All values below are estimates from a machine-learned model of what the named method would give, not calculations or measurements. Some random noise has been added.

What does surrogate HSE06 give for the defect-pair binding energy (all species neutral, positive for attraction) of the nearest-neighbour pair of a single vanadium atom replacing Mo and H occupying one Se site in monolayer MoSe2? 1.2 eV.
Density functional theory with surrogate HSE06 puts the binding energy (neutral pair relative to its separate neutral parts, positive if bound) for the 1NN complex of an extra Au atom between lattice sites with Bi on the In sublattice in In2O3 (Ia-3) at about 1.2 eV.
The surrogate HSE06 prediction for the binding energy (energy released when two neutral defects form a neutral pair) of interstitial Zn directly beside the N interstitial in CdTe (F-43m) is 2.8 eV.
The predicted neutral-pair binding energy (positive when the pair is more stable than its separate neutral parts) for a single In atom replacing Al as a nearest neighbour of an extra Ni atom between lattice sites in LaAlO3 (R-3c), using surrogate HSE06, is about 0.5 eV.
Surrogate HSE06 puts the pairwise binding energy for a defect pair in AlN with substitutional Mo on the Al site next to the N_i defect (remark: all defects neutral) at 2.2 eV.
With surrogate HSE06, the binding energy (separated minus paired, all defects neutral) for interstitial Au in the first coordination shell of interstitial Zn in zircon, ZrSiO4 is 2.0 eV.
For one Cl atom in an interstitial position with Cl on the O sublattice as its nearest neighbour in TiO2 (I41/amd), the surrogate HSE06 association energy (energy released on pairing, with all species neutral) is 2.7 eV.
Our surrogate HSE06 estimate of the pair binding energy (energy of the isolated neutral defects minus that of the neutral pair) for the nearest-neighbour pair of N at an interstitial site and a single As atom replacing O in polar orthorhombic HfO2 is about 3.53 eV.
The surrogate HSE06 value of the association energy (energy released on pairing, with all species neutral) for substitutional Al on the Si site adjacent to an empty Si lattice site in Si2N2O (Cmc21) is 2.36 eV.
Surrogate HSE06 | Ru occupying one Al site and the Co-on-Al substitution on neighbouring sites in AlN (P63mc) | pair binding energy (energy of the isolated neutral defects minus that of the neutral pair) | 1.84 eV
We report the surrogate HSE06 binding energy (neutral pair relative to its separate neutral parts, positive if bound) for Ni occupying one Te site directly beside Sb occupying one Te site in monolayer MoTe2 as 1.3 eV.
For Na occupying one W site next to a single Ru adatom in monolayer WSe2 (remark: all defects neutral), we find the surrogate HSE06 defect-pair binding energy to be 2.4 eV.
Note on an extra Pd atom between lattice sites and F at a site normally held by O side by side in TiO2 (I41/amd): pairing energy (isolated neutral defects minus neutral pair, positive if bound) with surrogate HSE06 is 0.00 eV.
Within surrogate HSE06, the pair binding strength (energy by which the neutral pair lies below its separate neutral constituents) for the nearest-neighbour pair of the V_Ga defect and Pt at an interstitial site in zinc-blende GaSb comes to 2.81 eV.
